Approximate values from a learned model (not first-principles results).

[ML-r2SCAN+rVV10 with HSE06 band edges] Re(0001) on HfGeO4(001) (scheelite structure): n-type barrier height = 2.11 eV
[ML-r2SCAN+rVV10 with HSE06 band edges] Cr(110)–wolframite-type MgWO4(010) interface: n-type barrier height = 0.54 eV